ML estimates for possibly hypothetical materials (not simulated directly).

When NdLu3Bi2F18 (P321, No. 150) is calculated with ML-DFT-HSE06 (remark: 4f levels left out), the predicted band gap is 7.19 eV. We ran ML-DFT-HSE06 on Al72SbO72N23 (P3m1, No. 156) and found that its predicted band gap is 2.91 eV. When Ba2H3Br (P-3m1, No. 164) is calculated with ML-DFT-HSE06, the predicted band gap is 3.10 eV. When Tl2PbBe2F8 (R-3m, No. 166) is calculated with ML-DFT-HSE06, the predicted band gap is 5.82 eV. We ran ML-HSEsol on Ga3Sn3Ge2As6 (I-43m, No. 217) and found that its predicted band gap is 0.19 eV. When SrYPuO6 (Cm, No. 8) is calculated with ML-DFT-HSE06, the predicted band gap is 3.15 eV. We ran ML-DFT-HSE06 on C12H14N2 (P21, No. 4) and found that its predicted band gap is 4.64 eV. We ran ML-DFT-HSE06 on Na2AgPaSe4 (P2/m, No. 10) and found that its predicted band gap is 1.25 eV.